- RbBaLuTeO6 (F-43m): ML-HSE06 predicted min. direct gap 4.70 eV
- Cs₂NbOCl₅ (I4mm, tetragonal): ML-r2SCAN+rVV10 predicted min. direct gap 2.61 eV